# Estimates from a network trained on simulations for materials that may not exist (not first-principles results)

ML-r2SCAN+rVV10 predicts that the (102) surface of rubidium vanadium sodium telluride (Rb2VNaTe4) (I-42m) has an ionization potential of 4.40 eV.
ML-r²SCAN predicts that the (210) surface of rubidium tantalum nitride (RbTaN2) (Fd-3m) has an ionization potential of 2.92 eV.